Formula; Symmetry; Functional; Result
Y₆ScMg₅ (112); Immm, No. 71; ML-RPBE; adsorption energy of H by RPBE -0.92 eV
Ho₃Cu₄Ge₄ (121); Immm, No. 71; an ML model of the study of adsorption in HSE06 (starting from r2SCAN's structures); adsorption energy of F by HSE06 -1.92 eV